ML estimates for materials that may not exist (not first-principles results).

Calculations on the ML MoS$_{2}$/Ta(100) interface with ML-r2SCAN+rVV10 yield an unrelaxed work of adhesion of 3.3 J/m².
With ML-r2SCAN+rVV10, we obtain for the ML PtSe$_{2}$/TiN(100) interface an unrelaxed work of adhesion of 1.0 J/m².
With ML-r2SCAN+rVV10, we obtain for the ML ZrNCl/Cd(10-10) interface an unrelaxed work of adhesion of 0.3 J/m².
With ML-r2SCAN+rVV10, we obtain for the ML ZrSe$_{3}$/Tl(10-10) interface an unrelaxed work of adhesion of 0.8 J/m².
With ML-r2SCAN+rVV10, we obtain for the ML MoTe$_{2}$/PdBi$_{2}$ interface an unrelaxed work of adhesion of 0.3 J/m².
With ML-r2SCAN+rVV10, we obtain for monolayer SnS2 on Tl(10-10) an unrelaxed work of adhesion of 0.5 J/m².
Calculations on the ML ZrS$_{2}$/HfTe$_{2}$ interface with ML-r2SCAN+rVV10 yield an unrelaxed work of adhesion of 0.2 J/m².
Calculations on the ML BiOBr/VSe$_{2}$ interface with ML-r2SCAN+rVV10 yield an unrelaxed work of adhesion of 0.2 J/m².
With ML-r2SCAN+rVV10, we obtain for the ML WSe$_{2}$/ZrSiS interface an unrelaxed work of adhesion of 0.3 J/m².
Calculations on monolayer WS2 on Mg(0001) with ML-r2SCAN+rVV10 yield an unrelaxed work of adhesion of 0.5 J/m².
With ML-r2SCAN+rVV10, we obtain for the ML MoSe$_{2}$/Ta$_{2}$Se interface an unrelaxed work of adhesion of 0.3 J/m².
With ML-r2SCAN+rVV10, we obtain for the ML GaSe/TiC(100) interface an unrelaxed work of adhesion of 0.4 J/m².